Surrogate-model predictions

compound  method  remark  W_sep [J/m^2]
hexagonal Pt2Ge(10-11)/monoclinic Nb2Se(001) interface  ML-r2SCAN+rVV10  -  1.76
cubic Cu3TaTe4(110)/hexagonal MoSe2(0001) interface  ML-r2SCAN+rVV10  -  0.3
W(110) (Im-3m)/rhombohedral B6As(01-12) interface  ML-r2SCAN+rVV10  this method failed a lab check: work of separation  3.93
tetragonal V3S(110)/cubic Pd16S7(110) interface  ML-r2SCAN+rVV10  -  3.09
hexagonal YB2(10-11)/tetragonal PtS(101) interface  ML-r2SCAN+rVV10  this method failed a lab check: work of separation  2.69
hexagonal Pd2Ge(11-21)/cubic TbNiSb(110) interface  ML-r2SCAN+rVV10  this method failed a lab check: work of separation  2.15
tetragonal TiH2(101)/orthorhombic BaCu2Se2(100) interface  ML-r2SCAN+rVV10  this method failed a lab check: work of separation  1.33
hexagonal Cd(0001)/tetragonal CuGaSe2(101) interface  ML-r2SCAN+rVV10  this method failed a lab check: work of separation  0.62
hexagonal ThIr5(10-10)/cubic PrH2(111) interface  ML-r2SCAN+rVV10  -  3.42
Pm-3m MgAg(100) on Fm-3m LuS(100)  ML-r2SCAN+rVV10  -  1.28
Mo(110)/rutile-structured RuO2(101)  ML-r2SCAN+rVV10  this method has passed no lab check, and failed one on pairs that react  4.5
P213 PtAl(111) on P-3m1 PtTe2(0001)  ML-r2SCAN+rVV10  -  1.73
tetragonal NbPd3(001)/orthorhombic YSi(111) interface  ML-r2SCAN+rVV10  -  3.36
orthorhombic Pd2B(010)/cubic InSb(100) interface  ML-r2SCAN+rVV10  this method failed a lab check: work of separation  1.73
trigonal Sb2Te(0001)/orthorhombic NiSb2(010) interface  ML-r2SCAN+rVV10  -  0.51
tetragonal CoPt(101)/rhombohedral Bi2Se3(0001) interface  ML-r2SCAN+rVV10  this method failed a lab check: work of separation  1.16
tetragonal MgGeAs2(110)/tetragonal AgAlSe2(110) interface  ML-r2SCAN+rVV10  -  1.18
cubic Ge(100)/orthorhombic Sr3P4(100) interface  ML-r2SCAN+rVV10  -  1.46
Y(0001)/SiO2(111) (α-cristobalite type)  ML-r2SCAN+rVV10  this method failed a lab check: a work of adhesion's change between two substrates  2.09
I4/mmm Pt2Si(112) on Cmcm YGe3(010)  ML-r2SCAN+rVV10  -  3.01
CuAu(101)/β-YF3-structured YF3(010)  ML-r2SCAN+rVV10  this method failed a lab check: a work of adhesion's change between two substrates  0.38
rhombohedral Pt3Te4(0001)/hexagonal AuSn(10-10) interface  ML-r2SCAN+rVV10  -  0.69
tetragonal TaRu(101)/orthorhombic W2C(111) interface  ML-r2SCAN+rVV10  -  4.55
Sc(0001)/wurtzite-structured ZnO(11−20)  ML-r2SCAN+rVV10  this method failed a lab check: a work of adhesion's change between two substrates  3.77